Ni2HfCa (space group #225) | ML-r²SCAN | plasma energy: 5.2 eV
monolayer WSi2N4 supported on Ta2Se | ML-r2SCAN+rVV10 with HSE06 band edges (remark: this method failed a lab check) | φ_Bn: 0.8 eV
Pm-3n Nb3Ge(111) on F-43m CuI(111)B, fit 3 | ML-r2SCAN+rVV10 (remark: this method failed a lab check) | work of separation: 2.1 J m-2
Al2Cu3Sr (space group #62), (211) slab | ML-r²SCAN | NH3 adsorption energy (r2SCAN): -1.0 eV